Surrogate-model predictions

Co(0001) on V-ended SrVO3(001) (cubic perovskite structure) by ML-r2SCAN+rVV10 (remark: this method has passed no lab check, and failed one on pairs that react) → ideal work of separation (W_sep) 1.97 J/m2
Pnma CaTiO3(100) on R-3 ZnSnF6(01-12) by ML-r2SCAN+rVV10 → separation work 1.08 J/m2
cubic LaPd3(100)/hexagonal Hf(10-11) junction by ML-r2SCAN+rVV10 → separation work 4.6 J/m2
marcasite-type NiSb2(101)/fcc Cu(100) junction by ML-r2SCAN+rVV10 → separation work 1.97 J/m2